Values estimated by a neural network for known or invented materials.

ML-r²SCAN gives the barium magnesium chromium oxide BaMgCr2O8 (space group P-3m1) a max. polar LO freq. of 1037 cm-1.
ML-r²SCAN predicts that MgSnBiRu intermetallic (space group Fm-3m) has a largest atom-resolved magnetic moment of 0.5 μ_B.
ML-r²SCAN predicts that Rh6ZnAl intermetallic (space group P4/mmm) has a Q_LSP (−ε′/ε″) at 633 nm of 0.7.
ML-r²SCAN predicts that YZrTi4Al6Ni2Rh4 (space group Amm2) has an interband contribution to ε_2 at 5 eV of 9.
ML-r²SCAN predicts that Y3ZrO (space group Cmcm) has a characteristic Debye temperature Θ of 331 K.
ML-r²SCAN gives the iridium oxide Ir3O5 (space group Cm) a v_m of 3.0 km/s.
ML-r²SCAN predicts that La2CoPd6 (space group Fm-3m) has a CIE L* of 75.
ML-r²SCAN predicts that Dy2Fe3In5 intermetallic (space group C2/c) has a Fermi-level density of states of 0.52 per eV per atom.
ML-r2SCAN+rVV10 with HSE06 band edges gives R-3m TlBiS2(10-14) deposited on I-42d CuBSe2(103), fit 3 an E_c(film) - E_c(substrate) of -1.9 eV.
ML-r²SCAN predicts that RhGe4 (space group P3121) has an interband contribution to ε_2 at 2 eV of 36.
ML-r²SCAN predicts that BaPd2Au4 (space group I4/mmm) has a 33 component of the elastic stiffness tensor in Voigt notation of 176 GPa.
ML-r²SCAN gives Rb2LiGaN2 (space group C2/m) a ΔE to next CB of 1.2 eV.
ML-r²SCAN predicts that Ba2Pd3PtSb4 (space group P-4m2) has a minimum reflectance of the dip of 29 %.
ML-r2SCAN+rVV10 gives palladium sulfide (PdS) (space group C2/m) an electrical resistivity times electron mean free path (ρ·λ) for transport along the best axis of 93 ×10⁻¹⁶ Ω m².
ML-r2SCAN+U+rVV10 predicts that Fe2RhCl4F4 (space group C2/m) has a CB1–CB2 separation within the CBM spin channel of 0.1 eV.
ML-r²SCAN gives lanthanum dicyanamide (LaC6N9) (space group Cmcm) a splitting of the top two valence bands of 0.00 eV.
ML-r²SCAN gives the calcium cobalt phosphide CaCo2P2 (space group P4/nmm) a magnetisation μ_0M of 0.10 T.
ML-PBEsol gives Sc2V3Mo4As2C6 (space group Immm) a Fermi-level density of states of 0.49 per eV per atom.
ML-r²SCAN gives Ba3PdZn2 intermetallic (space group C2/m) an electrical resistivity times electron mean free path (ρ·λ) for transport along the best axis of 27 ×10⁻¹⁶ Ω m².
ML-r²SCAN gives Co3Si4IrOs5 (space group P4/mmm) an interband contribution to ε_2 at 5 eV of 10.
ML-r²SCAN gives amorphous Co42Fe15Nb8Zr35 (remark: a learned potential made the glass) an average CN of 12.
ML-r²SCAN predicts that the scandium copper sulfide ScCuS2 (space group C2221) (at 300 K) has a percentage of the inverse lifetime of heat-carrying phonons due to four-phonon collisions of 18.
ML-r²SCAN predicts that La3SrCo intermetallic (space group C2/m) has a ħω of the lowest plasmon of 10 eV.
ML-r2SCAN+rVV10 gives Se7Sb (space group Cm) an energy of formation including the spin-orbit interaction of 0.0 eV per atom.